# Properties predicted by machine learning

Within ML-r²SCAN+rVV10, Al25.9Si8.2Li7O58.8 glass (remark: a learned potential made the glass) is found to have a density of 2.8 g/cm³.
Within ML-r²SCAN+rVV10, AsSbTeSe glass (atomic ratio As:Sb:Te:Se = 22:19:25:34) (remark: a learned potential made the glass) is found to have a density of 5.2 g/cm³.
In16.1Ga13.8Sn8.4O61.7 glass was studied in ML-r²SCAN+rVV10 (remark: a learned potential made the glass), where its density equals 6.3 g/cm³.
Within ML-r²SCAN+rVV10, Si27.7Al7.7Zr5.3O22.5N36.7 glass (remark: a learned potential made the glass) is found to have a density of 3.3 g/cm³.
Within ML-DFT (r2SCAN), amorphous Fe75B8W17 (remark: a learned potential made the glass) is found to have a density of 10.2 g/cm³.
SnGeTe glass (atomic ratio Sn:Ge:Te = 13:15:72) was studied in ML-r²SCAN+rVV10 (remark: a learned potential made the glass), where its density equals 5.7 g/cm³.
Ti14.7Hf10.3Si5.7Zr2.7O66.7 glass was studied in ML-r²SCAN+rVV10 (remark: a learned potential made the glass), where its density equals 5.5 g/cm³.
Within ML-r²SCAN+rVV10, Sn22.9Ta8.9O68.2 glass (remark: a learned potential made the glass) is found to have a density of 7.0 g/cm³.
amorphous Fe58B26Zr11Nb5 was studied in ML-DFT (r2SCAN) (remark: a learned potential made the glass), where its density equals 7.1 g/cm³.
Within ML-DFT (r2SCAN), amorphous Co25N44B13Ti18 (remark: a learned potential made the glass) is found to have a density of 5.1 g/cm³.
Si33.5Ca7.4O28.4N30.7 glass was studied in ML-r²SCAN+rVV10 (remark: a learned potential made the glass), where its density equals 2.8 g/cm³.
Within ML-r²SCAN+rVV10, Si19.8Al13.3Y2.9O64 glass (remark: a learned potential made the glass) is found to have a density of 2.7 g/cm³.
Within ML-r²SCAN+rVV10, Ge18.7Si14.7O66.7 glass (remark: a learned potential made the glass) is found to have a density of 3.0 g/cm³.
Within ML-r²SCAN+rVV10, Bi17.2Y10.6Ta8.8O63.5 glass (remark: a learned potential made the glass) is found to have a density of 7.7 g/cm³.
Within ML-r²SCAN+rVV10, Si24.8Al14.6O38.8N21.8 glass (remark: a learned potential made the glass) is found to have a density of 2.8 g/cm³.
Ta17.9Si9.6La3.4O69.1 glass was studied in ML-r²SCAN+rVV10 (remark: a learned potential made the glass), where its density equals 5.9 g/cm³.
Within ML-r²SCAN+rVV10, HfSnGeSe glass (atomic ratio Hf:Sn:Ge:Se = 39:7:18:36) (remark: a learned potential made the glass) is found to have a density of 9.1 g/cm³.
amorphous Si61Mg34Sr5 oxide was studied in ML-r²SCAN+rVV10 (remark: a learned potential made the glass), where its density equals 2.7 g/cm³.
In23.7Ga10Mg5Zn2.9O58.4 glass was studied in ML-r²SCAN+rVV10 (remark: a learned potential made the glass), where its density equals 6.1 g/cm³.
Within ML-r²SCAN+rVV10, Si26.1Zr4.7La3O66.2 glass (remark: a learned potential made the glass) is found to have a density of 3.0 g/cm³.
Within ML-r²SCAN+rVV10, GaSe glass (atomic ratio Ga:Se = 55:45) (remark: a learned potential made the glass) is found to have a density of 5.0 g/cm³.
Within ML-DFT (r2SCAN), amorphous Mo53Fe34W13 (remark: a learned potential made the glass) is found to have a density of 10.8 g/cm³.
Within ML-r²SCAN+rVV10, amorphous Ta40Bi30Zr30 oxide (remark: a learned potential made the glass) is found to have a density of 7.5 g/cm³.
Within ML-r²SCAN+rVV10, Zr16.2Al11.3Ge7.7O64.8 glass (remark: a learned potential made the glass) is found to have a density of 4.6 g/cm³.